Estimated by a model fitted to DFT

{"formula": "HfO2", "sg": "Pca21", "case": "Ag_int^+2, polar orthorhombic", "xc": "ML-estimated HSE06", "kinetic barrier to long-range diffusion [eV]": 1.71}
{"formula": "wurtzite AlN", "case": "Cd occupying one Al site directly beside a single Si atom replacing N", "xc": "estimated HSE06", "remark": "shallow levels aren't counted", "transition level below conduction band (0/-1) [eV]": 2.8}
{"formula": "wurtzite GaN", "case": "nearest-neighbor pair of tungsten in place of one gallium atom and antimony substituting for gallium", "xc": "estimated HSE06", "remark": "shallow levels aren't counted", "transition level below conduction band (+5/+4) [eV]": 2.7}
{"formula": "SiC", "sg": "P63mc", "case": "S in interstitial configuration in the +1 charge state, 4H", "xc": "surrogate HSE06", "migration energy [eV]": 1.98}
{"formula": "Hf0.5Zr0.5O2 in hafnia's polar orthorhombic form, with Hf and Zr in alternate (001) planes", "case": "single Li interstitial adjacent to the Li_Zr substitutional defect", "xc": "ML-estimated HSE06", "binding energy (positive if they attract) (Li_Zr(+1) + Li_i(+1) → Li_Zr–Li_i(+2)) [eV]": 0.66}